KTa0.75Sb0.25O3/Sr0.5Ca0.5TiO3 heterojunction, (001) orientation, at the in-plane lattice constant of K0.5Na0.5TaO3; an ML model of a dielectric-dependent hybrid + spin-orbit coupling (remark: this method failed a lab check); electron barrier from the first layer into the second layer 0.03 eV
tetragonal AcIr2In7 (space group I4/mmm); ML-r2SCAN; plasma frequency 4.68 eV